Machine-learning estimates, not calculations

Compound & Symmetry & System & Functional & Remark & Result \\
\hline
monoclinic HfO2 & P21/c & Sc on Hf's site next to interstitial N & ML-HSE & shallow levels aren't counted & E(−2/0) - E$_{VBM}$ 2.9 eV \\
4H-carborundum & P6$_3$mc & defect pair of Na in an interstitial position and substitutional F on the C site & estimated HSE & shallow levels aren't counted & E(+2/+3) - E$_{VBM}$ 0.35 eV \\
monoclinic ZrO2 & P21/c & Al on Zr's site next to Ta on Zr's site & ML-HSE & shallow levels aren't counted & acceptor ionization energy (−1/0) 4.82 eV \\